ML-r²SCAN gives Ra₁₂ScRu₃O₂₈ (P1, triclinic) a largest atomic moment of 0.8 μB.